Estimates, from a fitted model

# ML-estimated fundamental band gap [eV]; ML-estimated atomic volume Ω [Å³]; ML-estimated T_m [kelvins]; ML-estimated ΔH_f [eV/atom]
MgTi₂(NO₅)₂: 3.3, 12.3, 980, -1.81
RbGe5BO12: 4.8, 13.3, 1400, -2.08
In0.98Ga0.02P: 1.4, 25, 1300, -0.35
V0.8La0.2Zn2BiO6: 2.6, 13.3, 1200, -1.94
Ca₄ScSi₄P₃N₁₄: 4.4, 11.9, 1900, -1.35
Er₂Ag₃CsS₅ (erbium silver cesium sulfide): 2.4, 23, 1400, -1.36
BaTeF: 1.5, 28, 1300, -2.76
Cd₀.₉₉₉₁Nb₀.₀₀₀₉Se (cadmium niobium selenide): 1.8, 28, 1500, -0.74
MgCdGeSe₄: 2.3, 26, 1100, -0.77
Na₂Tl₂SnAs₄ (sodium thallium tin arsenide): 0.62, 26, 790, -0.24
Ag2Sn(PSe3)2: 1.8, 24, 820, -0.22
Tb2Sn9As6O27: 3.2, 14.8, 1400, -1.94
Ag₃Cd₂In₃S₈ (silver cadmium indium sulfide): 1.9, 24, 1200, -0.58
K₂In₁.₂Al₁.₈AgSe₆: 2.2, 28, 1100, -1.02
Cs₂AgBi₀.₄₅Sb₀.₅₅Br₆: 2.1, 36, 810, -1.24
Rb₂SnI₀.₃Br₅.₇: 2.5, 35, 790, -1.41